Machine-learning estimates, not calculations

HfO2 (space group Pca21), W on Hf's site next to a vacancy of Hf
functional: estimated HSE06
remark: shallow levels aren't counted
(0/2-) thermodynamic transition level above the valence band edge: 1.54 eV